Machine-learning estimates for real and hypothetical materials (not calculations)

ML-HSE06 with spin–orbit coupling predicts that the GaSb/Al0.9375Ga0.0625P0.25Sb0.75 interface on a (110) ZnTe substrate (remark: this method failed a lab check) has a VBO (GaSb relative to Al0.9375Ga0.0625P0.25Sb0.75) of 0.55 eV.

ML-r2SCAN+rVV10 gives Hg11RuSe8Te4 in P1 a bulk modulus B0 of 41.1 GPa.

ML-BEEF-vdW, on RPBE's structures gives a (11-20)-oriented AsIn2P surface in R3m a BEEF-vdW hydrogen adsorption energy E_ads of 0.36 eV.

ML-r2SCAN gives crystalline NbAlN2 on top of amorphous HfO2 (remark: a learned potential made the glass) an unrelaxed interfacial separation energy per unit area of 2.95 J/m².

ML-r2SCAN predicts that Bi2LaO2S4Sb in R-3m has a bulk modulus B0 of 53 GPa.

ML-r2SCAN predicts that the yttrium titanium fluoride Y3Ti6F8 in I4mm has an E_form of -2.54 eV atom⁻¹.

ML-r2SCAN with hybrid band edges gives InGaAs2 covered by amorphous Ba0.8Zr0.2O1.2 (remark: a learned potential made the glass; this method failed a lab check) an electron barrier height of 2.09 eV.

ML-RPBE predicts that the (001) surface of Ti5NiSb2 in I4/mcm has a H adsorption energy (RPBE) of -0.89 eV.